Within ML-r2SCAN+D3, melt-quenched amorphous Ge–As–Sb–S (20 at.% Ge, 22 at.% As, 13 at.% Sb and 45 at.% S) (remark: a learned potential made the glass) is found to have an energy of formation per atom of -0.12 eV atom⁻¹.
Within ML-r2SCAN+rVV10, the (11-20) facet of Ti5Ru5V in P3m1, no. 156 is found to have a specific surface energy of 2.89 J/m^2.
Within ML-DFT (r2SCAN), Ba2MgIn2Ge3Te5 in C2, no. 5 is found to have a shear modulus of 13.7 GPa.
Within ML-hybrid DFT (HSE06), NdSbGeO6 in P6_322, no. 182 (remark: 4f levels left out) is found to have a predicted E_gap of 5.34 eV.
a film of TmTl(110) (Pm-3m) on BaTiO3(100) (P4mm) was studied in ML-r2SCAN+rVV10 with HSE06 band edges (remark: this method failed a lab check; 4f levels left out), where its n-type barrier height equals 0.05 eV.
SrCdTl in C2/m, no. 12 was studied in ML-DFT (r2SCAN), where its r2SCAN plasma frequency equals 3.71 eV.
Within ML-DFT (r2SCAN), melt-quenched amorphous MgSiAlYOx (Mg:Si:Al:Y = 52:31:15:2) (remark: a learned potential made the glass) is found to have an energy of formation per atom of -2.98 eV atom⁻¹.
Within ML-r2SCAN+U, Cr3Co2TeO12 in Cmmm is found to have a formation energy from the elements of -1.63 eV atom⁻¹.
LaxY1−xScO3 (x = 0.5)/LaInxLu1−xO3 (x = 0.5), strained to Ba0.5Sr0.5Zr0.25Ti0.75O3 (001) was studied in an ML model of a dielectric-dependent hybrid + SOC (remark: this method failed a lab check), where its band offset CBM(LaIn0.5Lu0.5O3) − CBM(La0.5Y0.5ScO3) equals 0.01 eV.
Within ML-r2SCAN+rVV10, CuAu(101) on top of LaInO3(001) (remark: this method failed a lab check) is found to have an interface separation energy of 1.24 J/m^2.
CdZn2S3 in Cc, no. 9 was studied in ML-DFT (r2SCAN), where its ε_∞ (r2SCAN) equals 5.48.
Mg2Y on GaN(000-1) was studied in ML-DFT (r2SCAN), where its interfacial energy per unit area (γ_int) equals -0.64 J/m^2.
Within ML-r2SCAN+rVV10 with HSE06 band edges, I-42d ZnSiAs2(100) on I-42d CuAlS2(101) is found to have a band offset VBM(ZnSiAs2) − VBM(CuAlS2) of 0.83 eV.
a-Ta0.7La0.3O2.2 on a monolayer WS2 substrate was studied in ML-r2SCAN with hybrid band edges (remark: a learned potential made the glass; this method failed a lab check), where its band offset CBM(Ta0.7La0.3O2.2) − CBM(WS2) equals 1.47 eV.
titanium monoboride (TiB) in Im-3m, no. 229 was studied in ML-DFT (r2SCAN), where its compression modulus equals 206 GPa.
HfMnNb6Se3 in P-62m, no. 189 was studied in ML-DFT (r2SCAN), where its shear modulus equals 66 GPa.
V3Sn on c-BN(110) was studied in ML-r2SCAN with HSE06 band edges (remark: this method failed a lab check), where its n-type barrier height equals 3.09 eV.
Within ML-DFT (r2SCAN), Cr3Zr on amorphous ZrO2 with 2 O/nm² between them (remark: a learned potential made the glass; this method failed a lab check) is found to have a Φ_m,eff of 3.78 eV.
SrBi2O4(100) (C2/m)/SiO2(01-11) (P3_221) was studied in ML-r2SCAN+rVV10 with HSE06 band edges, where its band offset VBM(SrBi2O4) − VBM(SiO2) equals 2.45 eV.
Within ML-HSE06 + SOC, InxGa1−xAs (x = 0.3125)/In0.1875Al0.8125As0.9375P0.0625, strained to GaP (110) (remark: this method failed a lab check) is found to have a band offset VBM(In0.3125Ga0.6875As) − VBM(In0.1875Al0.8125As0.9375P0.0625) of 0.57 eV.
Within ML-r2SCAN+rVV10, monolayer MoSSe (Se side down) on ZrSiTe is found to have a rigid work of separation of 0.29 J/m^2.
Y2ScPtAu2Ge3 in Amm2, no. 38 was studied in ML-DFT (r2SCAN), where its plasma energy equals 2.78 eV.
Sc5Sn3 on an AlSb(110) substrate was studied in ML-DFT (r2SCAN), where its interfacial energy per unit area (γ_int) equals 0.07 J/m^2.
Within ML-HSE06 + SOC, ZnxCd1−xSe (x = 0.875)/Cd0.875Mg0.125S0.8125Te0.1875, strained to GaAs (001) (remark: this method failed a lab check) is found to have a band offset CBM(Cd0.875Mg0.125S0.8125Te0.1875) − CBM(Zn0.875Cd0.125Se) of -0.48 eV.
TiSe on a F-terminated diamond(100) substrate was studied in ML-DFT (r2SCAN), where its interfacial energy per unit area (γ_int) equals -3.23 J/m^2.
The (001) facet of Y6SbP2Te3 in C2/m, no. 12 was studied in ML-r2SCAN+rVV10, where its specific surface energy equals 1.11 J/m^2.
melt-quenched amorphous ZnInGaLaOx (Zn:In:Ga:La = 59:20:15:6) was studied in ML-r2SCAN+rVV10 (remark: a learned potential made the glass), where its volumetric mass density equals 5.89 g/cm^3.
Hf migration by the vacancy mechanism in HfTiCu3Te3 in P21/m (path: the easiest) was studied in ML-r2SCAN on a learned potential's paths, where its E_mig equals 2.16 eV.
Within ML-DFT (r2SCAN), Pd4Te in P-43m, no. 215 (remark: without LO-TO splitting) is found to have a highest phonon wavenumber at q = 0 (without LO–TO splitting) of 186 cm-1.
Within ML-DFT (r2SCAN), a pair of P_Sr and Sr_P antisite defects in SrIr4P3 in P4/mmm, no. 123 (charge: 0) is found to have a site-exchange energy for two neighboring atoms of 4.94 eV.
Within ML-DFT (r2SCAN), a neutral sulfur-site vacancy in CuScS2 in P6_3mc, no. 186 (S-rich growth conditions) is found to have a formation energy of 3.54 eV.
Zn2AuMgTe4 in I-42m, no. 121 was studied in ML-DFT (r2SCAN), where its formation energy from the elements equals -0.47 eV atom⁻¹.